Q: What does ML-r²SCAN+rVV10 give for hexagonal AlN(11-20) with a C15 PrPt2(100) overlayer (remark: this method failed a lab check)?
A: The ideal work of separation is 2.15 J m-2.

Q: What does ML-r²SCAN+rVV10 give for CuAu(101) in contact with BaO-ended BaZrO3(001) (remark: this method failed a lab check)?
A: The ideal work of separation is 0.80 J m-2.

Q: What does an ML model of a learned potential give for amorphous Si23.3Al8.5Sc3.5O64.7?
A: The mass density is 2.41 g cm⁻³.

Q: What does ML-r2SCAN give for hexagonal HoCo4Zn intermetallic in No. 187?
A: The formation enthalpy is -0.13 eV atom⁻¹.